Estimated by a model fitted to DFT

## film of orthorhombic TiGe2 (111) on hexagonal Ti2AlC (0001)
ML-predicted r²SCAN+rVV10 results
W_sep: 3.78 J/m^2

## film of trigonal Sc2C (0001) on tetragonal KAlF4 (102)
ML-predicted r²SCAN+rVV10 results
remark: this method failed a lab check: work of separation
W_sep: 0.6 J/m^2

## P4mm PbTiO3(100) on P63/mmc YSF(10-10)
ML-predicted r²SCAN+rVV10 results
W_sep: 0.67 J/m^2

## film of tetragonal WSi2 (001) on hexagonal WSe2 (0001)
ML-predicted r²SCAN+rVV10 results
remark: this method failed a lab check: work of separation
W_sep: 0.51 J/m^2

## film of cubic Ca (111) on cubic YbHg (110)
ML-predicted r²SCAN+rVV10 results
W_sep: 1.4 J/m^2

## film of fcc Ag (110) on orthorhombic PdSi (111)
ML-predicted r²SCAN+rVV10 results
W_sep: 2.15 J/m^2

## P4/mmm TaRu(101) on P21/m MoTe2(001)
ML-predicted r²SCAN+rVV10 results
W_sep: 1.62 J/m^2

## film of tetragonal Ti4O5 (100) on orthorhombic FeAl6 (100)
ML-predicted r²SCAN+rVV10 results
W_sep: 2.29 J/m^2

## film of tetragonal TiAl (001) on cubic ZnS (111)B
ML-predicted r²SCAN+rVV10 results
remark: this method failed a lab check: work of separation
W_sep: 3.23 J/m^2

## film of orthorhombic Na3AgO2 (001) on trigonal Cs2PtC2 (10-10)
ML-predicted r²SCAN+rVV10 results
W_sep: 0.47 J/m^2

## film of CrB-type NiB (110) on cubic Ge (111)
ML-predicted r²SCAN+rVV10 results
remark: this method failed a lab check: work of separation
W_sep: 2.35 J/m^2

## R-3m SrSn2As2(0001) on Fm-3m HoTe(100)
ML-predicted r²SCAN+rVV10 results
W_sep: 0.69 J/m^2

## film of bcc Cr (100) on L12 NbIr3 (100)
ML-predicted r²SCAN+rVV10 results
W_sep: 5.12 J/m^2

## film of L21 Co2FeAl (100) on cubic RbAu (110)
ML-predicted r²SCAN+rVV10 results
remark: this method failed a lab check: work of separation
W_sep: 1.43 J/m^2

## film of orthorhombic InSbS3 (001) on hexagonal AlN (10-10)
ML-predicted r²SCAN+rVV10 results
W_sep: 0.99 J/m^2

## film of cubic TaC (100) on trigonal BaMg2P2 (0001)
ML-predicted r²SCAN+rVV10 results
remark: this method failed a lab check: work of separation
W_sep: 0.96 J/m^2

## film of cubic NiAl (110) on rhombohedral InSe (0001)
ML-predicted r²SCAN+rVV10 results
remark: this method failed a lab check: work of separation
W_sep: 0.35 J/m^2

## film of cubic Ti2C (111) on cubic Ge (111)
ML-predicted r²SCAN+rVV10 results
remark: this method failed a lab check: work of separation
W_sep: 3.52 J/m^2

## Pm-3n V3Sn(100) on C2/c GdNbO4(110)
ML-predicted r²SCAN+rVV10 results
remark: this method failed a lab check: work of separation
W_sep: 1.77 J/m^2

## film of hexagonal Al5C3N (0001) on SiO2 (101) (P4_12_12)
ML-predicted r²SCAN+rVV10 results
W_sep: 1.6 J/m^2

## film of MAX-phase V2GaC (10-10) on orthorhombic BaAg2 (011)
ML-predicted r²SCAN+rVV10 results
W_sep: 1.15 J/m^2

## film of orthorhombic BaPbO3 (110) on α-ThSiO4 (110)
ML-predicted r²SCAN+rVV10 results
W_sep: 1.43 J/m^2

## film of rhombohedral KPrS2 (10-14) on chalcopyrite ZnSnSb2 (110)
ML-predicted r²SCAN+rVV10 results
W_sep: 0.47 J/m^2

## film of orthorhombic BaPd (111) on δ-Ni2Si (001)
ML-predicted r²SCAN+rVV10 results
W_sep: 2.31 J/m^2

## Ga(010) on Pb-ended PbTiO3(100) (tetragonal perovskite structure)
ML-predicted r²SCAN+rVV10 results
remark: this method failed a lab check: a work of adhesion's change between two substrates
W_sep: 0.55 J/m^2

## film of hexagonal Hf2S (0001) on orthorhombic LaYO3 (100)
ML-predicted r²SCAN+rVV10 results
remark: this method failed a lab check: work of separation
W_sep: 2.27 J/m^2

## P-3m1 MgI2(0001) on I4/mmm Ba2ZrS4(001)
ML-predicted r²SCAN+rVV10 results
W_sep: 0.24 J/m^2

## film of rock-salt InTe (111) on cubic Cu3Au (100)
ML-predicted r²SCAN+rVV10 results
W_sep: 1.7 J/m^2

## Cmc21 ZrGeTe4(010) on Pnma CuSbS2(001)
ML-predicted r²SCAN+rVV10 results
W_sep: 0.24 J/m^2

## film of hexagonal LaCu2 (0001) on hexagonal ScB2 (0001)
ML-predicted r²SCAN+rVV10 results
W_sep: 4.11 J/m^2

## film of cubic HfW2 (111) on orthorhombic Zr3AlN (010)
ML-predicted r²SCAN+rVV10 results
W_sep: 4.74 J/m^2

## film of orthorhombic ScSi (010) on monoclinic CuAl (001)
ML-predicted r²SCAN+rVV10 results
W_sep: 2.66 J/m^2